Calculated results with some random noise added

Formula  Symmetry  System  Functional  Remark  Result
3C-SiC  F-43m  Al on Si's site next to a vacancy of C  approximate HSE06  Al_Si(0) may not be converged  binding energy (positive if they attract) (between neutral defects) 3.32 eV
SiGe, ordered as zinc blende (the real alloy is random)  -  nearest-neighbor pair of a vacancy on the Ge site and Sb substituting for Si  approximate HSE06  Sb_Si–v_Ge(0) can rearrange into a lower defect; Sb_Si–v_Ge can rearrange into a lower defect; v_Ge(0) can rearrange into a lower defect  binding energy with pair and constituents neutral 1.93 eV
hafnon, HfSiO4  -  B substituting for Si and P at a site normally held by Si on neighbouring sites  approximate HSE06  -  energy lowering upon pairing, B_Si(-1) + P_Si(+1) → B_Si–P_Si(0) 0.48 eV
monoclinic HfO2  -  complex of Si in place of one Hf atom and a missing O atom  approximate HSE06  -  binding energy (attraction positive) for Si_Hf(0) + v_O(0) → Si_Hf–v_O(0) 0.58 eV